Rough figures, taken from calculations and perturbed at random

approximate HSE06 run on cubic diamond (C), Be_C-N_C finished: binding energy (positive if they attract) (Fermi level at the conduction band's bottom) = 1.56 eV
approximate HSE06 run on α-quartz GeO2, F_O-v_O finished: binding energy (positive if they attract) (Fermi level at mid-gap) = 0.1 eV
approximate HSE06 run on hexagonal GaN, P_N-Sn_Ga finished: binding energy (positive if they attract) (Fermi level at mid-gap) = -0.33 eV
approximate HSE06 run on m-HfO2, C_O-F_O finished: binding energy (positive if they attract) (C_O(+1) + F_O(+1) → C_O–F_O(+2)) = -0.22 eV
approximate HSE06 run on Si2N2O (Cmc2_1), v_Si-H_i (remark: v_Si(-3) may not be converged; v_Si can rearrange into a lower defect) finished: binding energy (positive if they attract) (v_Si(-3) + H_i(+1) → v_Si–H_i(-2)) = 4.36 eV
approximate HSE06 run on diamond cubic Si (Fd-3m), H_i-H_i finished: binding energy (positive if they attract) (Fermi level at the conduction band's bottom) = 1.23 eV
approximate HSE06 run on HfSiO4 (I41/amd), vacancy of O next to a vacancy of Si (remark: v_O–v_Si can rearrange into a lower defect; v_Si(-4) may not be converged; v_Si can rearrange into a lower defect) finished: binding energy (positive if they attract) (v_O(+2) + v_Si(-4) → v_O–v_Si(-2)) = 5.96 eV
approximate HSE06 run on α-SnO (P4/nmm), N on O's site next to Y on Sn's site (remark: N_O–Y_Sn(0) has rearranged away from the named sites) finished: binding energy (positive if they attract) (Fermi level at the conduction band's bottom) = -0.01 eV
approximate HSE06 run on 4H-SiC (P63mc), S on C's site next to a vacancy of Si (remark: S_C–v_Si can rearrange into a lower defect; v_Si can rearrange into a lower defect) finished: binding energy (positive if they attract) (S_C(+2) + v_Si(-1) → S_C–v_Si(+1)) = 3.25 eV
approximate HSE06 run on monoclinic ZrO2 (P21/c), C on O's site next to C on O's site (remark: a level of C_O–C_O may be missing) finished: binding energy (positive if they attract) (C_O(-2) + C_O(+2) → C_O–C_O(0)) = 5.19 eV
approximate HSE06 run on bixbyite In2O3, Mg_In-Si_In (remark: the host may rearrange around Mg_In–Si_In(+2); the host may rearrange around Mg_In(+1)) finished: binding energy (positive if they attract) (Mg_In(+1) + Si_In(+1) → Mg_In–Si_In(+2)) = 0.95 eV
approximate HSE06 run on rutile SnO2 (P4_2/mnm), Al_Sn-N_O (remark: N_O(+5) can rearrange into a lower defect; N_O(+5) may not be converged; the host may rearrange around N_O(+5)) finished: binding energy (positive if they attract) (Fermi level at the valence band's top) = 3.72 eV
approximate HSE06 run on alpha-quartz SiO2 (P3221), interstitial H next to interstitial H finished: binding energy (positive if they attract) (between neutral defects) = 4.13 eV
approximate HSE06 run on zinc-blende GaP, Si_Ga-v_Ga (remark: Si_Ga–v_Ga can rearrange into a lower defect; v_Ga can rearrange into a lower defect) finished: binding energy (positive if they attract) (Si_Ga(+1) + v_Ga(0) → Si_Ga–v_Ga(+1)) = -0.07 eV
approximate HSE06 run on zinc-blende InP (F-43m), C on P's site next to interstitial H finished: binding energy (positive if they attract) (C_P(-1) + H_i(+1) → C_P–H_i(0)) = 1.34 eV
approximate HSE06 run on anatase TiO2 (I4_1/amd), N_O-Y_Ti finished: binding energy (positive if they attract) (N_O(-1) + Y_Ti(-1) → N_O–Y_Ti(-2)) = -0.08 eV
approximate HSE06 run on monoclinic Ga2O3, Hf_Ga-v_O finished: binding energy (positive if they attract) (Fermi level at the conduction band's bottom) = -0.7 eV
approximate HSE06 run on sapphire (Al2O3), Ca_Al-Zr_Al finished: binding energy (positive if they attract) (Ca_Al(0) + Zr_Al(+1) → Ca_Al–Zr_Al(+1)) = 0.13 eV
approximate HSE06 run on zinc-blende ZnSe (F-43m), N_Se-H_i finished: binding energy (positive if they attract) (between neutral defects) = 4.4 eV
approximate HSE06 run on hafnium zirconium oxide (HfZrO4) (Pc), Ga_Hf-Y_Zr, chemically ordered alloy finished: binding energy (positive if they attract) (Fermi level at mid-gap) = 0.27 eV
approximate HSE06 run on indium gallium zinc oxide (InGaZnO4) (P2/m), Ga_Zn-Zn_Ga, chemically ordered alloy finished: binding energy (positive if they attract) (Ga_Zn(+1) + Zn_Ga(0) → Ga_Zn–Zn_Ga(+1)) = -0.14 eV
approximate HSE06 run on A-type La2O3, O_i-O_i finished: binding energy (positive if they attract) (O_i(0) + O_i(0) → O_i–O_i(0)) = -0.99 eV
approximate HSE06 run on beta-Si3N4 (P6_3/m), Ti_Si-H_i (remark: some electrons of Ti_Si–H_i(-3) may be the host's own) finished: binding energy (positive if they attract) (Ti_Si(-2) + H_i(-1) → Ti_Si–H_i(-3)) = -0.73 eV
approximate HSE06 run on wurtzite AlN (P63mc), Ga on Al's site next to a vacancy of N finished: binding energy (positive if they attract) (Ga_Al(0) + v_N(-2) → Ga_Al–v_N(-2)) = 1.12 eV